Estimated by a model fitted to DFT

Crystal; Space group; Case; Functional; Remark; Result
4H-SiC; -; B_Si-N_i complex; ML-estimated HSE06; shallow levels aren't counted; -1/-2 level, VBM-referenced 2.83 eV
β-Si3N4; -; Hf at a site normally held by Si with an empty N lattice site as its nearest neighbour; estimated HSE06; shallow levels aren't counted; (-2/-3) level measured from the valence band maximum 5.2 eV
CuAu-I ordered InGaAs2; P-4m2; missing gallium atom paired with a Co_i interstitial, an ordered alloy; ML-estimated HSE06; shallow levels aren't counted; ε(0/-1) referenced to the valence band edge 0.15 eV
zinc-blende AlAs; F-43m; substitutional Nb on the Al site and the Be-on-Al substitution on neighbouring sites; surrogate HSE06; shallow levels aren't counted; transition level for 0/-1 relative to the VBM 1.47 eV